Rough figures, taken from calculations and perturbed at random.

For Se migration by the vacancy mechanism in InP (F-43m, zinc-blende, on P's site, paired with a vacancy of P, charge +2) (remark: The guest and the vacancy have formal charges of one sign, so they may repel, and be kept together only by the definition), the approximate r2SCAN meta-GGA highest saddle-point energy for solute jumps is about 2.75 eV.
Using approximate HSE06 hybrid DFT, we find that the highest saddle-point energy for solute jumps for Al migration by the vacancy mechanism in GaP (F-43m, zinc-blende, on Ga's site, paired with a vacancy of Ga, charge -3) is about 2.2 eV.
Turning to Sn migration by the vacancy mechanism in InP (F-43m, zinc-blende, on In's site, paired with a vacancy of In, charge -2), the approximate HSE06 hybrid DFT highest saddle-point energy for solute jumps amounts to 2.11 eV.
This section concerns vacancy-assisted diffusion of substitutional Cl on S sites in zinc-blende ZnS (q=+3) (remark: The guest and the vacancy have formal charges of one sign, so they may repel, and be kept together only by the definition), whose highest saddle-point energy for solute jumps in approximate HSE06 hybrid DFT is 1.01 eV.
When Hf migration by the vacancy mechanism in AlN (P63mc, wurtzite, on Al's site, paired with a vacancy of Al, charge -2) is treated with approximate r2SCAN meta-GGA, the highest saddle-point energy for solute jumps is 1.18 eV.
The approximate HSE06 hybrid DFT highest saddle-point energy for solute jumps for O migration by the vacancy mechanism in SiC (P63mc, 4H, on C's site, paired with a vacancy of C, charge +2) is about 2.36 eV.
If approximate r2SCAN meta-GGA is used for vacancy-assisted diffusion of substitutional Ta on Hf sites in monoclinic HfO2 (q=-3), the resulting highest saddle-point energy for solute jumps is 2.9 eV.
With the approximate r2SCAN meta-GGA functional, the highest saddle-point energy for solute jumps for S migration by the vacancy mechanism in GaN (P63mc, wurtzite, on N's site, paired with a vacancy of N, charge +2) (remark: The guest and the vacancy have formal charges of one sign, so they may repel, and be kept together only by the definition) works out to about 4.19 eV.
What does approximate HSE06 hybrid DFT give for the highest saddle-point energy for solute jumps of Si migration by the vacancy mechanism in GaSb (F-43m, zinc-blende, on Ga's site, paired with a vacancy of Ga, charge -2)? 2.06 eV.
The approximate HSE06 hybrid DFT number for the highest saddle-point energy for solute jumps of vacancy-assisted diffusion of substitutional Cl on O sites in β-Ga2O3 (q=+1) is 3.8 eV.
As for vacancy-assisted diffusion of substitutional Ge on Si sites in diamond-cubic Si (q=0), the highest saddle-point energy for solute jumps with approximate HSE06 hybrid DFT comes out at about 0.77 eV.
Applied to vacancy-assisted diffusion of substitutional Be on Ga sites in wurtzite GaN (q=-4) (remark: The guest and the vacancy have formal charges of one sign, so they may repel, and be kept together only by the definition), approximate r2SCAN meta-GGA gives the highest saddle-point energy for solute jumps as 2.3 eV.
Property: highest saddle-point energy for solute jumps; system: vacancy-assisted diffusion of substitutional Ta on Hf sites in monoclinic HfO2 (q=-3); approximate HSE06 hybrid DFT value: 3.3 eV.
Note on vacancy-assisted diffusion of substitutional C on O sites in θ-Al2O3 (q=-2) (remark: At the highest saddle the closed shell isn't the lowest electronic state): highest saddle-point energy for solute jumps with approximate HSE06 hybrid DFT is 2.98 eV.
Approximate r2SCAN meta-GGA predicts the highest saddle-point energy for solute jumps for vacancy-assisted diffusion of substitutional Se on P sites in zinc-blende GaP (q=-2) to be about 2.80 eV.
[approximate r2SCAN meta-GGA] The highest saddle-point energy for solute jumps for vacancy-assisted diffusion of substitutional Mn on Pt sites in fcc Pt (remark: In r2SCAN the guest polarises the host, so that the supercell has 16 Bohr magnetons at the lowest form, and 8 at the saddle) is about 1.51 eV.
According to approximate HSE06 hybrid DFT, the highest saddle-point energy for solute jumps for F migration by the vacancy mechanism in Sc2O3 (Ia-3, bixbyite, on O's site, paired with a vacancy of O, charge +3) (remark: The guest and the vacancy have formal charges of one sign, so they may repel, and be kept together only by the definition) equals about 1.04 eV.
